Calculated results with some random noise added

At the approximate DFT-HSE06 level, the Hf_Al-V_O complex in alpha-aluminium oxide in R3̄c shows a pairing energy (positive if bound) for Hf_Al⁰ + V_O⁰ -> (Hf_Al-V_O)⁰ of 2.18 eV. At the approximate DFT-HSE06 level, the Sn_Ga-Sn_Ga complex in zinc-blende gallium(III) arsenide shows a pairing energy (positive if bound) for Fermi level at the conduction band minimum of 0.14 eV. At the approximate DFT-HSE06 level, the Hᵢ-Hᵢ complex in o-hafnium dioxide in Pca2₁ shows a pairing energy (positive if bound) for Hᵢ⁻ + Hᵢ⁻ -> (Hᵢ-Hᵢ)²⁻ of 0.16 eV. According to approximate DFT-HSE06, the C_O-Ta_Hf complex in ordered Hf₀.₅Zr₀.₅O₂ in Pc (an ordered alloy) has a pairing energy (positive if bound) for neutral defects of 3.07 eV. According to approximate DFT-HSE06, Ga on Si's site next to a vacancy of C in 4H-SiC in P63mc has a pairing energy (positive if bound) for Fermi level at the valence band maximum of 1.87 eV.